# Machine-learning estimates

When the (102) surface of BaAgSF in P4/nmm is calculated with ML-r2SCAN+rVV10, the ionization potential is 4.0 eV.

When the (20-1) surface of Hg2Cd2TeSe3 in C2 is calculated with ML-r2SCAN+rVV10, the ionization potential is 5.6 eV.

When the (11-20) surface of MgCoGaO4 in R3m is calculated with ML-r²SCAN, the ionization potential is 5.2 eV.

When the (100) facet of PbTb2Se4 in I-42d, #122 is calculated with ML-r²SCAN (remark: 4f levels left out), the ionization potential is 5.2 eV.

We ran ML-r²SCAN on the (010) surface of ErLuS2O2 in Cm (remark: 4f levels left out) and found that its ionization potential is 4.5 eV.

We ran ML-r2SCAN+D4 on the (010) facet of RuPO3 in P-1, #2 and found that its ionization potential is 5.3 eV.

We ran ML-r2SCAN+rVV10 on the (001) surface of BaSrGa2Se5 in P-1 and found that its ionization potential is 4.7 eV.

When the (110) surface of Co2Nb2O7 in P21/c is calculated with ML-r²SCAN, the ionization potential is 6.0 eV.

We ran ML-r2SCAN+rVV10 on the (100) facet of MgNd2S4 in Fd-3m, #227 (remark: 4f levels left out) and found that its ionization potential is 5.8 eV.

We ran ML-r2SCAN+rVV10 on the (10-1) surface of Ru3SeS5 in P21 and found that its ionization potential is 5.0 eV.

When the (110) facet of Sr2MgTeO6 in C2/m, #12 is calculated with ML-r²SCAN, the ionization potential is 4.5 eV.

We ran ML-r2SCAN+U+rVV10 on the (10-11) facet of La2FeSnO6 in R-3, #148 and found that its ionization potential is 3.7 eV.

We ran ML-r²SCAN on the (110) facet of BC2P in Pna2_1, #33 and found that its ionization potential is 5.5 eV.

We ran ML-r²SCAN on the (201) facet of Ti3N4 in C2/m, #12 and found that its ionization potential is 5.7 eV.

We ran ML-r²SCAN on the (11-20) facet of AlTaN2 in R3m, #160 and found that its ionization potential is 4.1 eV.

We ran ML-r2SCAN+rVV10 on the (10-11) facet of CdAs2O6 in P-31m, #162 and found that its ionization potential is 7.9 eV.

We ran ML-r²SCAN on the (11-20) surface of HgBe7Te8 in R3m and found that its ionization potential is 5.3 eV.

We ran ML-r2SCAN+rVV10 on the (10-3) surface of Cs8CrAs14O4 in C2 and found that its ionization potential is 3.1 eV.

When the (100) facet of LiLuO2 in I4_1/amd, #141 is calculated with ML-r²SCAN, the ionization potential is 4.5 eV.

We ran ML-r2SCAN+rVV10 on the (10-3) facet of Cs8TiAs14S4 in C2, #5 and found that its ionization potential is 3.4 eV.

We ran ML-r2SCAN+rVV10 on the (0001) facet of ordered AlTe0.5Se0.5 in P6_3mc, #186 and found that its ionization potential is 5.3 eV.

We ran ML-r2SCAN+U on the (01-12) facet of NiRu(DyO3)2 in R-3, #148 (remark: 4f levels left out) and found that its ionization potential is 4.2 eV.

When the (11-20) facet of NaLa3ScSiO8 in P3m1, #156 is calculated with ML-r²SCAN, the ionization potential is 3.2 eV.

When the (010) facet of Na2HgI4 in Pnma, #62 is calculated with ML-r²SCAN, the ionization potential is 6.4 eV.